Estimates for ideal, clean interfaces

P4/mmm MnGa(001) on P42/mnm SnO2(101) by ML-predicted r2SCAN+rVV10 (remark: this method failed a lab check: work of separation) -> separation work 3.37 J m-2
tetragonal NbP(001)/tetragonal AlInAs2(112) [zincblende (110)] interface by ML-predicted r2SCAN+rVV10 (remark: this method failed a lab check: work of separation) -> separation work 2.72 J m-2
Fm-3m ZrN(100) on I4/m Ta4N5(001) by ML-predicted r2SCAN+rVV10 -> separation work 2.55 J m-2
CsCl-type TbZn(111)/trigonal MgI2(0001) interface by ML-predicted r2SCAN+rVV10 (remark: this method failed a lab check: work of separation) -> separation work 0.7 J m-2
fcc Ag(110)/hexagonal Cd(10-10) interface by ML-predicted r2SCAN+rVV10 -> separation work 1.92 J m-2
hexagonal Zr3Al3C5(0001)/tetragonal Pd4S(100) interface by ML-predicted r2SCAN+rVV10 -> separation work 3.95 J m-2
tetragonal ZrO2(001)/trirutile MgTa2O6(101) interface by ML-predicted r2SCAN+rVV10 -> separation work 1.54 J m-2
P63mc CdSe(11-20) on P-1 Mg2V2O7(001) by ML-predicted r2SCAN+rVV10 -> separation work 0.35 J m-2
cubic LaNi2(111)/hexagonal CdSe(0001)A interface by ML-predicted r2SCAN+rVV10 (remark: this method failed a lab check: work of separation) -> separation work 1.86 J m-2
orthorhombic Sr2In2O5(100)/cubic Mg3NF3(100) interface by ML-predicted r2SCAN+rVV10 -> separation work 1.38 J m-2
cubic NdSe(100)/cubic LaS(100) interface by ML-predicted r2SCAN+rVV10 -> separation work 1.54 J m-2
Sr(001) on B-ended MgB2(10−14) (aluminium diboride structure) by ML-predicted r2SCAN+rVV10 (remark: this method has passed no lab check, and failed one on pairs that react) -> ideal work of separation (W_sep) 1.67 J m-2